Properties predicted by machine learning (not calculations):

[ML-r2SCAN with HSE06 band edges] ScRu/ZnSe(110) stack (remark: this method failed a lab check): φ_Bn = 0.54 eV
[ML-r2SCAN with HSE06 band edges] ZrNi/ZnO(10-10) stack (remark: this method failed a lab check): φ_Bn = -0.28 eV
[ML-r2SCAN with HSE06 band edges] Ta5B6/c-BN(001) stack (remark: this method failed a lab check): φ_Bn = 2.97 eV
[ML-r2SCAN with HSE06 band edges] Ni2In3 on O-terminated diamond(001) (remark: this method failed a lab check): φ_Bn = 3.38 eV
[ML-r2SCAN with HSE06 band edges] W2B/Si(100) stack (remark: this method failed a lab check): φ_Bn = 0.49 eV
[ML-r2SCAN with HSE06 band edges] Ti3Au/Si(110) stack, with Ti segregated at the interface (remark: this method failed a lab check): φ_Bn = 0.34 eV
[ML-r2SCAN with HSE06 band edges] TiRe/Si(110) stack (remark: this method failed a lab check): φ_Bn = 0.34 eV
[ML-r2SCAN with HSE06 band edges] RhSn2/BAs(110) stack (remark: this method failed a lab check): φ_Bn = 1.51 eV
[ML-r2SCAN with HSE06 band edges] Nb3Os on H-terminated diamond(001) (remark: this method failed a lab check): φ_Bn = 4.43 eV
[ML-r2SCAN with HSE06 band edges] Ti5Si3/c-BN(110) stack (remark: this method failed a lab check): φ_Bn = 3.12 eV
[ML-r2SCAN with HSE06 band edges] YC2/diamond(111) stack (remark: this method failed a lab check): φ_Bn = 4.23 eV
[ML-r2SCAN with HSE06 band edges] TiPt8/GaP(100) stack (remark: this method failed a lab check): φ_Bn = 1.21 eV